Machine-learning estimates, not calculations

ML-estimated DFT-HSE06 predicts that the C–W complex (C$_{O}$–W$_{Hf}$) in ferroelectric orthorhombic hafnium oxide (remark: shallow levels aren't counted) has a (4+/0) transition level below the conduction band of 3.51 eV.